Estimates from a network trained on simulations for known or invented materials (not calculations)

silver rhodium fluoride (Ag3RhF6) [P2_1/c]
functional: ML-r²SCAN+U
remark: without LO-TO splitting
highest Γ-point phonon frequency: 525 cm^-1

calcium tantalum sulfide (CaTa3S6) [P6_3/mcm]
functional: ML-r2SCAN meta-GGA
remark: without LO-TO splitting
highest Γ-point phonon frequency: 389 cm^-1

silver bismuth gallium oxide (Ag2BiGaO4) [I4/mcm]
functional: ML-HSE06 hybrid DFT
remark: without LO-TO splitting
highest Γ-point phonon frequency: 673 cm^-1

BeIn3As3Se [Pmn21]
functional: ML-HSEsol
remark: without LO-TO splitting
highest Γ-point phonon frequency: 527 cm^-1